Estimated by a model fitted to DFT

| crystal | space group | case | theory | binding energy in the neutral charge state [eV] |
|---|---|---|---|---|
| monoclinic HfO2 | P21/c | Sc replacing a Hf atom next to Se substituting for O | ML-HSE06 | 1.69 |